Machine-learning estimates, not calculations

ML-r²SCAN+rVV10 predicts that a film of cubic Co2MnSi(110) on tetragonal TiAl3(112) has a work of separation of 3.8 J/m2.

ML-r²SCAN+rVV10 gives Pt(001) on TiAl-ended Ti3AlC(111) (antiperovskite structure) (remark: this method has passed no lab check, and failed one on pairs that react) a work of separation of 6.03 J/m2.

ML-r²SCAN+rVV10 gives the interface between Tl(0001) and LiAlO2(100) (remark: this method failed a lab check: a work of adhesion's change between two substrates) a work of separation of 0.37 J/m2.

ML-r²SCAN+rVV10 predicts that a film of β-W(110) on fluorite ThO2(110) (remark: this method failed a lab check: work of separation) has a work of separation of 2.07 J/m2.